Machine-learning estimates, not calculations

orthorhombic Si2N2O, V_N-Mn_i complex by ML-HSE06 (remark: shallow levels aren't counted) => 0/-1 thermodynamic level below the CBM 1.83 eV